| Formula | Space group | System | Functional | Result |
|---|---|---|---|---|
| LaS₄Se₄Si₆ (113) | P1 | - | ML-RPBE | DFT (RPBE) adsorption energy for H* -0.29 eV |
| Re4OsC | R-3m | (01-12) surface | ML-r2SCAN | H₂O adsorption energy (r2SCAN) -0.82 eV |
| B₄TaW₃ (210) | Pm | - | ML-r2SCAN | r²SCAN adsorption energy of H -0.38 eV |
| CrPbRh₂ (112) | I4/mmm | - | ML-r2SCAN | r²SCAN adsorption energy of H -0.72 eV |
| BiGe₂Zr₄ (101) | Cmce | - | an ML model of the study of adsorption in HSE06 (starting from r2SCAN's structures) | hydrogen adsorption energy calculated with the HSE06 hybrid functional -1.27 eV |
| Ta4Ni4B6N3 | P4/mmm | (210) surface | ML-r2SCAN | r²SCAN adsorption energy of F -1.90 eV |
| PbY2Sn2Te3 | Cmcm | (010) surface | ML-r2SCAN | HCOO adsorption energy (r2SCAN) -1.38 eV |
| Co₅Tc (104) | P2/m | - | ML-RPBE | DFT (RPBE) adsorption energy for H* -0.54 eV |
| InO₈P₂V (20-1) | C2/m | - | an ML model of the study of adsorption in HSE06+D4 (starting from r2SCAN's structures) | ΔE_ads of O (HSE06-D4) 2.13 eV |
| CuLi₂Sn₂ (010) | Ibam | - | ML-RPBE | DFT (RPBE) adsorption energy for S* -0.96 eV |
| CoInTi (0001) | P6₃/mmc | - | ML-r2SCAN | r²SCAN adsorption energy of S -2.61 eV |
| ZnSnNb2O8 | P2 | (101) surface | an ML model of the study of adsorption in HSE06+D4 (starting from r2SCAN's structures) | HSE06-D4 adsorption energy of CO -0.77 eV |